# Surrogate-model predictions for possibly hypothetical materials (not first-principles results)

crystal, symmetry, case, theory, remark, result
Y3ScCu2S7 (yttrium scandium copper sulfide), "P2_1/m, No. 11", -, ML-r²SCAN and r²SCAN+rVV10, -, static dielectric constant κ 16.2
Nb2BN, "P4/mmm, No. 123", (111) surface plane, ML-DFT (r2SCAN), -, surface energy γ 1.85 J/m^2
Ta(110) on a LiYF4(112) (scheelite type) substrate, -, -, ML-r²SCAN+rVV10, this method failed a lab check, ideal work of separation 0.77 J/m^2
β-Ga2O3(001)–Cr interface, -, -, ML-r²SCAN with HSE06 band edges, this method failed a lab check, n-type SBH 0.33 eV
InSe monolayer/Cd(0001) interface, -, -, ML-r²SCAN+rVV10, -, unrelaxed W_sep 0.37 J/m^2
CsNiCuP2 (cesium nickel copper phosphide), "I-4m2, No. 119", -, ML-DFT (r2SCAN), -, E_f -0.40 eV atom⁻¹
SrIn2P2(0001) [P6_3/mmc] on top of BiVO4(010) [C2/c], -, -, ML-r²SCAN+rVV10 with HSE06 band edges, -, valence band offset (SrIn2P2 relative to BiVO4) 2.58 eV
"crystalline Hf3VC4/amorphous Al2O3, with 2 O/nm² at the interface", -, -, ML-DFT (r2SCAN), a learned potential made the glass, rigid work of separation 3.07 J/m^2
"glassy SnO2–GeO2–In2O3 (65.6 mol% SnO2, 25.1 mol% GeO2, 9.3 mol% In2O3)", -, -, ML-DFT (r2SCAN), a learned potential made the glass, zero-frequency dielectric constant 13.6
YB2(11-20) [P6/mmm]/Cr(111) [Im-3m] stack, -, -, ML-r²SCAN+rVV10, this method failed a lab check, ideal work of separation 3.73 J/m^2
P213 PtAl(100) on Fm-3m MgO(100), -, -, ML-r²SCAN+rVV10 with HSE06 band edges, this method failed a lab check, n-type SBH 3.07 eV
glassy S69As19Ge12, -, -, an ML model of a learned potential, -, density 2.59 g/cc